Machine-learning estimates, not calculations

formula & theory & remark & work of separation [J/m²] \\
\hline
Hf$_{2}$Si (211) on CrB (010) & ML-estimated r2SCAN+rVV10 & - & 4.81 \\
PtSi (101) on CoSn (10$\bar{1}$0) & ML-estimated r2SCAN+rVV10 & - & 2.97 \\
Nb$_{3}$Si (100) on AlGaN$_{2}$ (100) [wurtzite (11-20)] & ML-estimated r2SCAN+rVV10 & this method failed a lab check: work of separation & 3.05 \\
Fd-3m Bi2Ir2O7(100) on Pnma CaMnO3(010) & ML-estimated r2SCAN+rVV10 & this method failed a lab check: work of separation & 1.59 \\
I4/mmm TiAl3(101) on F-43m BN(110) & ML-estimated r2SCAN+rVV10 & this method failed a lab check: work of separation & 2.43 \\
Cmcm CaAg(010) on Fm-3m Pd(111) & ML-estimated r2SCAN+rVV10 & - & 2.97 \\
YScO$_{3}$ (110) on Mg$_{2}$PN$_{3}$ (100) & ML-estimated r2SCAN+rVV10 & - & 1.89 \\
ZrW$_{2}$ (100) on Tb (10$\bar{1}$0) & ML-estimated r2SCAN+rVV10 & - & 3.65 \\
ZrSi$_{2}$ (001) on monoclinic MoO$_{2}$ (10$\bar{1}$) & ML-estimated r2SCAN+rVV10 & - & 1.99 \\
Ta$_{3}$B$_{2}$ (110) on TmTl (110) & ML-estimated r2SCAN+rVV10 & - & 3.2 \\
Fm-3m Th(100) on F-43m NbFeSb(110) & ML-estimated r2SCAN+rVV10 & this method failed a lab check: work of separation & 3.07 \\
CuAl (001) on MgAl$_{2}$O$_{4}$ (100) & ML-estimated r2SCAN+rVV10 & this method failed a lab check: work of separation & 2.06 \\